Estimates for ideal, clean interfaces

ML-predicted r2SCAN+rVV10 gives a tetragonal Ti₂N(111)/fcc Pt(110) junction a separation work of 5.67 J/m2.
ML-predicted r2SCAN+rVV10 predicts that a monoclinic Pd₅B₂(100)/rhombohedral YOF(0001) junction (remark: this method failed a lab check: work of separation) has a separation work of 0.56 J/m2.
ML-predicted r2SCAN+rVV10 predicts that a trigonal Co₂AlSi₂(0001)/hexagonal Be(0001) junction has a separation work of 2.66 J/m2.
ML-predicted r2SCAN+rVV10 predicts that a cubic HfN(100)/cubic SrTl(100) junction has a separation work of 1.42 J/m2.